Surrogate-model predictions

| formula | functional | remark | work of separation [J/m²] |
|---|---|---|---|
| cubic Na(110)/cubic Rh(100) | estimated r2SCAN+rVV10 | - | 1.8 |
| tetragonal CaWO₄(001)/tetragonal Cu₂WS₄(001) | estimated r2SCAN+rVV10 | - | 0.39 |
| cubic Ge(110)/cubic TiPtGe(100) | estimated r2SCAN+rVV10 | - | 2.32 |
| Na(110) on Si₃N₄(101̄0) (α-silicon nitride type) | estimated r2SCAN+rVV10 | this method failed its lab check | 1.55 |
| hexagonal Ta₄AlC₃(0001)/cubic NdCd(111) | estimated r2SCAN+rVV10 | - | 3.14 |
| C2/m TaAs2(10-1) on Pnma MoGe2(100) | estimated r2SCAN+rVV10 | - | 2.91 |
| La(001) on rock salt-type VN(001) | estimated r2SCAN+rVV10 | this method has passed no lab check, and failed one on pairs that react | 2.03 |
| monoclinic Ca₃WO₆(010)/orthorhombic Bi₂SiO₅(110) | estimated r2SCAN+rVV10 | - | 1.53 |